Properties predicted by machine learning for known or invented materials (not calculations).

ML-r2SCAN meta-GGA run on Pd5Cu2(001) surface (I4/mmm, no. 139) finished: work function = 5.06 eV
ML-r2SCAN meta-GGA run on SnAg2BaS4 (Pmna, no. 53) (remark: without LO-TO splitting) finished: highest zone-center phonon = 366 cm-1
ML-r2SCAN meta-GGA run on Bi3PtCo4 (Pm, no. 6) finished: formation energy = 0.18 eV/atom
ML-r2SCAN meta-GGA run on SnNiCuS4(101) surface (Imma, no. 74) finished: surface energy = 0.59 J/m2
ML-r²SCAN and r²SCAN+rVV10 run on SO2Cl2 (Pmc2_1, no. 26) finished: electronic permittivity = 2.52
ML-r²SCAN with HSE06 band edges run on Ga4ZnAs4S (R3m, no. 160), oxygen substitutional on arsenic (remark: further charges may be stable) finished: transition level above valence band (0/-1) = 1.14 eV
ML-r2SCAN meta-GGA run on a-SiO2/TiO_x/a-HfO2 (3.6×10¹⁴ Ti atoms/cm² in the interlayer) (remark: a learned potential made the glass; this method failed a lab check; the HfO2 is largely crystalline) finished: threshold shift = -0.090 V
ML-r²SCAN+rVV10 run on Ir(001)/Ti-terminated 211 MAX-type Ti2SC(0001) (remark: this method failed a lab check) finished: work of separation = 6.31 J/m²
ML-r²SCAN+rVV10 run on Zn8La2Ca(123) surface (Immm, no. 71) finished: work function = 3.50 eV
ML-r2SCAN meta-GGA run on Al3Pt2Sr (C2/m, no. 12) finished: plasma frequency = 3.88 eV
ML-r²SCAN+rVV10 run on amorphous SiAlON (21.6 at.% Si, 15 at.% Al, 58.3 at.% O and 5.1 at.% N) (remark: a learned potential made the glass) finished: density = 2.59 g/cm³
ML-r2SCAN meta-GGA run on Nb (Im-3m), dilute Ta solute finished: heat of solution from its element = -0.01 eV